Rough figures, taken from calculations and perturbed at random.

Method: approximate r2SCAN; property: metastable (+1/0) thermodynamic transition level above the valence band edge; structure: the (Zr_{Si} + Cu_{i}) complex in quartz (silicon dioxide) (No. 154); value: 5.1 eV.
Modelling the (Mg_{Hf} + N_{O}) complex in hafnium zirconate (No. 7, chemically ordered alloy) with approximate HSE06, one finds that the metastable (−1/−2) thermodynamic transition level above the valence band edge is about 3.0 eV.
For the (C_{Al} + N_{O}) complex in alpha-aluminium oxide (remark: C_Al–N_O(-6) can rearrange into a lower defect; C_Al–N_O(-6) has rearranged away from the named sites; some electrons of C_Al–N_O(-6) may be the host's own; C_Al–N_O(-6) may not be converged; the host may rearrange around C_Al–N_O(-6)), we find the approximate r2SCAN metastable (−5/−6) thermodynamic transition level above the valence band edge to be about 6.5 eV.
Result for the (B_{Si} + F_{O}) complex in hafnon (hafnium orthosilicate), approximate HSE06 level, metastable (−1/−2) thermodynamic transition level above the valence band edge: 6.02 eV.
The approximate r2SCAN number for the metastable (+1/0) thermodynamic transition level above the valence band edge of the (Si_{Hf} + Ta_{Hf}) complex in ferroelectric orthorhombic hafnium dioxide is 3.69 eV.
For the metastable (+1/0) thermodynamic transition level above the valence band edge of V_{O} in tetragonal stannous oxide, approximate HSE06 yields about -0.08 eV.
The approximate r2SCAN metastable (+1/0) thermodynamic transition level above the valence band edge for Cl on Te's site next to Cl on Te's site in ZnTe (F-43m) (remark: the host may rearrange around Cl_Te–Cl_Te(0)) is 1.01 eV.
Q: What is the approximate r2SCAN metastable (+2/+1) thermodynamic transition level above the valence band edge for C on O's site next to a vacancy of O in bixbyite In2O3 (Ia-3)? A: 1.30 eV.
If you need the metastable (0/−1) thermodynamic transition level above the valence band edge for B on C's site next to Mg on Si's site in 4H-SiC (P63mc) (remark: B_C–Mg_Si can rearrange into a lower defect), approximate r2SCAN gives about 0.35 eV.
Based on approximate HSE06, the metastable (+3/+2) thermodynamic transition level above the valence band edge for the (Cl_{O} + Ga_{Zr}) complex in m-zirconium oxide is estimated at 0.80 eV.
With exchange and correlation described by approximate HSE06, the metastable (−1/−2) thermodynamic transition level above the valence band edge for the (In_{Hf} + Lu_{Hf}) complex in m-hafnium dioxide is about 1.0 eV.
The approximate HSE06 metastable (0/−1) thermodynamic transition level above the valence band edge for the (Hf_{Si} + K_{i}) complex in alpha-quartz silicon dioxide (remark: the host may rearrange around Hf_Si–K_i(0); the host may rearrange around Hf_Si–K_i(-1)) is 5.8 eV.
For the metastable (+4/+3) thermodynamic transition level above the valence band edge of the (Si_{Zn} + V_{O}) complex in wurtzite zinc(II) oxide (remark: Si_Zn–v_O(+4) may not be converged), approximate r2SCAN yields 0.7 eV.
[approximate HSE06] The metastable (−3/−4) thermodynamic transition level above the valence band edge for the (Ca_{Hf} + Sr_{Hf}) complex in m-hafnium dioxide is about 1.78 eV.
If approximate r2SCAN is used for Ba on Hf's site next to interstitial H in monoclinic HfO2 (P21/c), the resulting metastable (−2/−3) thermodynamic transition level above the valence band edge is about 1.96 eV.
Checked the approximate HSE06 metastable (0/−1) thermodynamic transition level above the valence band edge for the (F_{O} + Sr_{Hf}) complex in hafnium dioxide (No. 29) and got 1.02 eV.
For the (F_{O} + Ge_{La}) complex in A-lanthanum(III) oxide, we find the approximate r2SCAN metastable (+2/+1) thermodynamic transition level above the valence band edge to be 2.57 eV.
The short answer is that the approximate HSE06 metastable (0/−1) thermodynamic transition level above the valence band edge for the (Ga_{Si} + P_{Si}) complex in α-quartz silicon dioxide is about 7.5 eV.
